Estimates for ideal, clean interfaces

compound	functional	remark	result
PtTe (0001) [R-3m]/RbLuO2 (10-14) [R-3m] interface	surrogate r2SCAN+rVV10	this method failed a lab check: work of separation	work of separation per unit area 0.53 J m⁻²
I-42m V3S(110) on P-31c Ti6O(0001)	surrogate r2SCAN+rVV10	-	work of separation per unit area 3.97 J m⁻²
ZnO (0001)B [P6_3mc]/Ge4As2Te7 (0001) [R-3m] interface	surrogate r2SCAN+rVV10	-	work of separation per unit area 0.65 J m⁻²
Co2MnAl (110) [Fm-3m]/SrTa2O6 (001) [Pnma] interface	surrogate r2SCAN+rVV10	this method failed a lab check: work of separation	work of separation per unit area 1.31 J m⁻²
ThIr5 (0001) [P6/mmm]/Sc2C (0001) [P-3m1] interface	surrogate r2SCAN+rVV10	-	work of separation per unit area 4.65 J m⁻²
RuB2 (110) (ruthenium diboride type) covered by Li (110)	surrogate r2SCAN+rVV10	this method has passed no lab check, and failed one on pairs that react	interface separation energy 2.72 J m⁻²
Pm-3m TmTl(100) on C2/m NbSb2(20-1)	surrogate r2SCAN+rVV10	-	work of separation per unit area 2.57 J m⁻²
GdScO3 (001) [Pnma]/LaTaO4 (100) [P2_1/c] interface	surrogate r2SCAN+rVV10	-	work of separation per unit area 1.67 J m⁻²
Pm-3m PrMg(110) on P21/c MoO2(100)	surrogate r2SCAN+rVV10	-	work of separation per unit area 2.82 J m⁻²
TiSi-terminated Ti5Si3 (0001) (Mn5Si3 type) covered by Ag (111)	surrogate r2SCAN+rVV10	this method has passed no lab check, and failed one on pairs that react	interface separation energy 2.29 J m⁻²
ScAl3 (110) [Pm-3m]/VH2 (111) [Fm-3m] interface	surrogate r2SCAN+rVV10	-	work of separation per unit area 1.9 J m⁻²
Cmmm Nb5B6(010) on Fm-3m NiSi2(110)	surrogate r2SCAN+rVV10	-	work of separation per unit area 3.98 J m⁻²
P213 PdGa(100) on Pnma PdGe(101)	surrogate r2SCAN+rVV10	-	work of separation per unit area 2.14 J m⁻²
NiSi (001) [Pnma]/HfO2 (001) [P4_2/nmc] interface	surrogate r2SCAN+rVV10	this method failed a lab check: work of separation	work of separation per unit area 1.57 J m⁻²
Li (110) [Im-3m]/LaPb3 (100) [Pm-3m] interface	surrogate r2SCAN+rVV10	-	work of separation per unit area 1.4 J m⁻²
Mo2GaC (0001) [P6_3/mmc]/Ti3AlC (111) [Pm-3m] interface	surrogate r2SCAN+rVV10	-	work of separation per unit area 6.11 J m⁻²